Estimates for ideal, clean interfaces

Task: estimate the ML-predicted r2SCAN+rVV10 result for P4/mbm Hf3Si2(110) on P63/mmc MnSb(10-10).
Answer: work of separation (WoS) 2.86 J/m²

Q: What does ML-predicted r2SCAN+rVV10 give for a film of HgIn(01-12) [R-3m] on Bi(01-12) [R-3m]?
A: The work of separation (WoS) is 0.77 J/m².

Q: What does ML-predicted r2SCAN+rVV10 give for a film of NiMnSb(100) [F-43m] on PtAl(110) [P2_13]?
A: The work of separation (WoS) is 3.22 J/m².

Q: What does ML-predicted r2SCAN+rVV10 give for Cd(0001) on top of rock salt-type NbC(110) (remark: this method has passed no lab check, and failed one on pairs that react)?
A: The interfacial cleavage energy is 2.12 J/m².

Task: estimate the ML-predicted r2SCAN+rVV10 result for a film of Hf5Te4(110) [I4/m] on Li3P(0001) [P6_3/mmc] (remark: this method failed a lab check: work of separation).
Answer: work of separation (WoS) 0.63 J/m²

Q: What does ML-predicted r2SCAN+rVV10 give for a film of Cr(100) [Im-3m] on Ru(10-10) [P6_3/mmc]?
A: The work of separation (WoS) is 4.41 J/m².

Q: What does ML-predicted r2SCAN+rVV10 give for a film of Hf(0001) [P6_3/mmc] on SrMoO4(101) [I4_1/a] (remark: this method failed a lab check: work of separation)?
A: The work of separation (WoS) is 1.76 J/m².

Q: What does ML-predicted r2SCAN+rVV10 give for a film of ZnGeP2(100) [I-42d] on LiC(112) [Immm]?
A: The work of separation (WoS) is 0.79 J/m².

Task: estimate the ML-predicted r2SCAN+rVV10 result for a film of Ta2Se(001) [P4/nmm] on Co2FeAl(111) [Fm-3m].
Answer: work of separation (WoS) 1.76 J/m²

Q: What does ML-predicted r2SCAN+rVV10 give for Fm-3m YP(100) on Fd-3m ZnGa2O4(100) (remark: this method failed a lab check: work of separation)?
A: The work of separation (WoS) is 1.89 J/m².

Q: What does ML-predicted r2SCAN+rVV10 give for P-4m2 Si3Ge(210) [diamond structure (310)] on R-3m CsICl2(12-32)?
A: The work of separation (WoS) is 0.78 J/m².

Q: What does ML-predicted r2SCAN+rVV10 give for P63/mmc Ti3AlC2(0001) on F-43m BN(110) (remark: this method failed a lab check: work of separation)?
A: The work of separation (WoS) is 3.75 J/m².

Q: What does ML-predicted r2SCAN+rVV10 give for Fm-3m ScSb(100) on P42/nmc HfO2(001) (remark: this method failed a lab check: work of separation)?
A: The work of separation (WoS) is 0.61 J/m².

Task: estimate the ML-predicted r2SCAN+rVV10 result for a film of NiSb(0001) [P6_3/mmc] on VH2(111) [Fm-3m].
Answer: work of separation (WoS) 2.64 J/m²

Task: estimate the ML-predicted r2SCAN+rVV10 result for a film of Sn(101) [I4_1/amd] on TaO2(110) [P4_2/mnm].
Answer: work of separation (WoS) 1.06 J/m²

Q: What does ML-predicted r2SCAN+rVV10 give for P-3m1 TiS2(0001) on Pnma AlO2H(100)?
A: The work of separation (WoS) is 0.29 J/m².

Task: estimate the ML-predicted r2SCAN+rVV10 result for Fm-3m Ir(100) on P6/mmm NbB2(10-11).
Answer: work of separation (WoS) 4.74 J/m²

Task: estimate the ML-predicted r2SCAN+rVV10 result for a film of KErTe2(10-14) [R-3m] on ScPtSb(110) [F-43m].
Answer: work of separation (WoS) 0.92 J/m²

Q: What does ML-predicted r2SCAN+rVV10 give for I41/amd TiO2(112) on I41/a CaMoO4(001)?
A: The work of separation (WoS) is 1.61 J/m².

Task: estimate the ML-predicted r2SCAN+rVV10 result for a film of Sc5Si3(0001) [P6_3/mcm] on TaNi2(110) [I4/mmm].
Answer: work of separation (WoS) 3.81 J/m²

Task: estimate the ML-predicted r2SCAN+rVV10 result for Fm-3m MgSe(100) on P3121 Se(10-10).
Answer: work of separation (WoS) 0.25 J/m²

Task: estimate the ML-predicted r2SCAN+rVV10 result for a film of MoO3(100) [Pnma] on KCl(110) [Fm-3m].
Answer: work of separation (WoS) 0.2 J/m²

Task: estimate the ML-predicted r2SCAN+rVV10 result for a film of Sc3InN(110) [Pm-3m] on ZrO2(110) [Pca2_1] (remark: this method failed a lab check: work of separation).
Answer: work of separation (WoS) 2.38 J/m²

Task: estimate the ML-predicted r2SCAN+rVV10 result for P42/mnm Ti2N(210) on P6/mmm SrPd5(0001).
Answer: work of separation (WoS) 4.55 J/m²